Estimates, from a fitted model

For each compound: ML-estimated band gap [electronvolts]; ML-estimated enthalpy of formation from the elements [eV atom⁻¹]; ML-estimated Debye temperature θ_D [K]; ML-estimated microhardness [gigapascals]; ML-estimated bulk modulus [GPa]
Ag0.067Ir0.603Se2 (silver iridium selenide) is 0.65 -0.36 234 3.6 78
NiCl0.1Br1.9 is 2.79 -0.73 170 1.2 20.4
monoclinic NaGaI4 (sodium gallium iodide) (P2_1/c) is 3.28 -0.89 115 0.71 11.4
Zn2In2Hg2Te7 (zinc indium mercury telluride) is 1.10 -0.38 163 1.2 32.5
Fm-3m ScP0.02N0.98 is 1.15 -2.13 831 22 217
NiO0.82S0.18 is 2.53 -1.10 503 4.7 164
Ca2.94Sr0.06HfSi2O9 is 6.59 -3.52 532 7.7 115
K3ErV2S8 (potassium erbium vanadium sulfide) is 1.72 -1.37 214 1.6 22.3